Within ML-DFT (r2SCAN), SbS2F (#9) is found to have a mean polar LO phonon energy of 30.4 meV.